{"compound": "amorphous yttrium tungsten magnesium phosphorus oxide (Y₀.₃₇W₀.₃₃Mg₀.₁₉P₀.₁₁O₂.₀₁)", "method": "ML-r²SCAN+rVV10", "remark": "a learned potential made the glass", "ΔE_form [eV atom⁻¹]": -3.0}
{"compound": "amorphous Tc41Ni45Y14 at 2.169 g/cm³", "method": "ML-r²SCAN+rVV10", "remark": "a learned potential made the glass", "ΔE_form [eV atom⁻¹]": 0.1}
{"compound": "amorphous titanium lanthanum barium aluminum oxide (Ti₀.₆₆La₀.₂Ba₀.₀₈Al₀.₀₆O₁.₇₉)", "method": "ML-r²SCAN+rVV10", "remark": "a learned potential made the glass", "ΔE_form [eV atom⁻¹]": -3.5}
{"compound": "amorphous Ga20Sb18Te62", "method": "ML-r²SCAN+rVV10", "remark": "a learned potential made the glass", "ΔE_form [eV atom⁻¹]": -0.1}
{"compound": "amorphous potassium hafnium zirconium oxide (K₀.₅Hf₀.₃₄Zr₀.₁₆O₁.₂₅)", "method": "ML-r²SCAN+rVV10", "remark": "a learned potential made the glass", "ΔE_form [eV atom⁻¹]": -3.1}
{"compound": "amorphous Ta16Si11Te73", "method": "ML-r²SCAN+rVV10", "remark": "a learned potential made the glass", "ΔE_form [eV atom⁻¹]": -0.1}
{"compound": "amorphous Ga29Ba44Se27", "method": "ML-r²SCAN+rVV10", "remark": "a learned potential made the glass", "ΔE_form [eV atom⁻¹]": -1.1}
{"compound": "amorphous Co65B21Hf14", "method": "ML-DFT-r2SCAN", "remark": "a learned potential made the glass", "ΔE_form [eV atom⁻¹]": -0.1}
{"compound": "amorphous lanthanum lead oxide (La₀.₈₉Pb₀.₁₁O₁.₄₄₅)", "method": "ML-r²SCAN+rVV10", "remark": "a learned potential made the glass", "ΔE_form [eV atom⁻¹]": -3.4}
{"compound": "amorphous zinc magnesium aluminum oxide (Zn₀.₆₂Mg₀.₂₃Al₀.₁₅O₁.₀₇₅)", "method": "ML-r²SCAN+rVV10", "remark": "a learned potential made the glass", "ΔE_form [eV atom⁻¹]": -2.1}
{"compound": "amorphous P39H37N24 at 2.441 g/cm³", "method": "ML-r²SCAN+rVV10", "remark": "a learned potential made the glass", "ΔE_form [eV atom⁻¹]": -0.2}
{"compound": "amorphous B-Sr-N (33 at.% Sr and 8 at.% N, balance B, 1.725 g/cc)", "method": "ML-r²SCAN+rVV10", "remark": "a learned potential made the glass", "ΔE_form [eV atom⁻¹]": -0.4}
{"compound": "amorphous Sn44Zr39Ni17 oxide", "method": "ML-r²SCAN+rVV10", "remark": "a learned potential made the glass", "ΔE_form [eV atom⁻¹]": -2.5}
{"compound": "amorphous Fe90Si10 oxide", "method": "ML-r²SCAN+rVV10", "remark": "a learned potential made the glass", "ΔE_form [eV atom⁻¹]": -2.2}
{"compound": "amorphous ZrHfAlON (26.2 at.% Zr, 8.6 at.% Hf, 4.3 at.% Al, 30.4 at.% O and 30.4 at.% N)", "method": "ML-r²SCAN+rVV10", "remark": "a learned potential made the glass", "ΔE_form [eV atom⁻¹]": -2.6}
{"compound": "amorphous Ca60W29Ga11", "method": "ML-DFT-r2SCAN", "remark": "a learned potential made the glass", "ΔE_form [eV atom⁻¹]": 0.2}
{"compound": "amorphous Se-Ge-In-P (15 at.% Ge, 11 at.% In and 9 at.% P, balance Se)", "method": "ML-r²SCAN+rVV10", "remark": "a learned potential made the glass", "ΔE_form [eV atom⁻¹]": -0.2}
{"compound": "amorphous niobium yttrium oxide (Nb₀.₇₆Y₀.₂₄O₂.₂₆)", "method": "ML-r²SCAN+rVV10", "remark": "a learned potential made the glass", "ΔE_form [eV atom⁻¹]": -3.1}
{"compound": "amorphous Ge80Si20 oxide", "method": "ML-r²SCAN+rVV10", "remark": "a learned potential made the glass", "ΔE_form [eV atom⁻¹]": -2.0}
{"compound": "amorphous Hf55La31N14 oxide", "method": "ML-r²SCAN+rVV10", "remark": "a learned potential made the glass", "ΔE_form [eV atom⁻¹]": -3.6}
{"compound": "amorphous Nb52Pb48 oxide", "method": "ML-r²SCAN+rVV10", "remark": "a learned potential made the glass", "ΔE_form [eV atom⁻¹]": -2.4}
{"compound": "amorphous In-Te (44 at.% Te, balance In)", "method": "ML-r²SCAN+rVV10", "remark": "a learned potential made the glass", "ΔE_form [eV atom⁻¹]": -0.2}
{"compound": "amorphous Cu95Zr5 oxide", "method": "ML-r²SCAN+rVV10", "remark": "a learned potential made the glass", "ΔE_form [eV atom⁻¹]": -1.2}
{"compound": "amorphous Si₀.₃₁₁C₀.₃₅₆N₀.₃₃₃:H (55 at.% H, 2.273 g/cc)", "method": "ML-r²SCAN+rVV10", "remark": "a learned potential made the glass", "ΔE_form [eV atom⁻¹]": -0.3}